These calculated values have been blurred a little, so none is exact.

If approximate r2SCAN is used for the N_O-Mg_Ti associate in anatase titanium dioxide (I41/amd), the resulting metastable ε(2+/3+) − E_v is 1.99 eV.
For the B_Al-B_Al associate in aluminum nitride (remark: some electrons of B_Al–B_Al(-2) may be the host's own), approximate HSE06 gives the metastable ε(2-/1-) − E_v as about 4.7 eV.
Modelling the Si_Hf-N_O associate in HZO (Pc, ordered alloy) with approximate HSE06, one finds that the metastable ε(1-/0) − E_v is about 1.56 eV.
For reference, the approximate r2SCAN metastable ε(1+/2+) − E_v for the V_O-V_O associate in low quartz (silica) (remark: v_O–v_O(+2) may not be converged) is 2.7 eV.
Note that the approximate PBE0 metastable ε(1-/0) − E_v for the Li_i-V_Hf associate in monoclinic hafnium oxide (P21/c) (remark: the host may rearrange around v_Hf–Li_i(0)) is about 1.95 eV.
Our approximate HSE06 estimate of the metastable ε(3+/4+) − E_v for the F_N-F_N associate in gallium nitride is about 1.0 eV.
For the F_i-In_Ga associate in gallium nitride (remark: In_Ga–F_i(+1) is lower with its parts further apart; In_Ga–F_i can rearrange into a lower defect; the host may rearrange around In_Ga–F_i(+1)), we find the approximate r2SCAN metastable ε(0/1+) − E_v to be -0.2 eV.
What does approximate HSE06 give for the metastable ε(0/1+) − E_v of the N_O-Al_Ti associate in anatase titanium dioxide (I41/amd) (remark: the host may rearrange around Al_Ti–N_O(0))? about 3.3 eV.
We consider the Sc_Al-C_N associate in aluminum nitride, for which the approximate HSE06 metastable ε(1+/2+) − E_v is 0.40 eV.
Our approximate r2SCAN estimate of the metastable ε(1+/2+) − E_v for the Nb_Hf-N_O associate in monoclinic hafnium oxide is 0.55 eV.
Using approximate r2SCAN, we find that the metastable ε(2-/1-) − E_v for the N_O-C_Al associate in alpha-alumina is 4.2 eV.
Using approximate r2SCAN, we find that the metastable ε(1+/2+) − E_v for N vacancy in β-Si3N4 (P63/m) is 0.00 eV.
The approximate r2SCAN result for the metastable ε(1+/2+) − E_v of the F_O-F_O associate in HZO (Pc, ordered alloy) is 4.5 eV.
Result for the Si_N-C_N associate in beta-silicon nitride (P63/m) (remark: the host may rearrange around C_N–Si_N(+4); C_N–Si_N(+4) may not be converged), approximate PBE0 level, metastable ε(3+/4+) − E_v: about 0.62 eV.
